# Neural-network predictions for known or invented materials

formula, space group, functional, interband imaginary permittivity ε″ at 5 eV
Al₂Ge₁₅Sr₂, R3̄m, ML-r2SCAN meta-GGA, 10.2
InPdPtZn₃Zr₃, P6/mmm, ML-r2SCAN meta-GGA, 10.0
CuRh₅Sc₆, Cmmm, ML-r2SCAN meta-GGA, 12.8
Au₆MoTaTi₈, P4/mmm, ML-r2SCAN meta-GGA, 8.9
Cl₅PtTl₂, Cmcm, ML-r²SCAN+rVV10, 2.32
Ca2RhAg, Pm-3n, ML-r2SCAN meta-GGA, 3.28
Ga₃Mg₂Pt, P6₃/mmc, ML-r2SCAN meta-GGA, 6.44
Al₃Co₂Pd₃W, Cmcm, ML-r2SCAN meta-GGA, 8.13
Cu₆YZr, Pmm2, ML-r2SCAN meta-GGA, 8.45
IrRuSnZn, F4̄3m, ML-r2SCAN meta-GGA, 6.67
Sr2CaRu4As3, P-4m2, ML-r2SCAN meta-GGA, 6.50
Ta3V, Cmcm, ML-r2SCAN meta-GGA, 14.3
Bi₁₂LaMn₄, Im3̄, ML-r2SCAN meta-GGA, 6.08
Ca2TiSi3Pd3N, P-4m2, ML-r2SCAN meta-GGA, 6.35
CaS₄Y₃, Pm3̄m, ML-r²SCAN+rVV10, 3.72
As₄NbSc₃, Cmmm, ML-r2SCAN meta-GGA, 9.7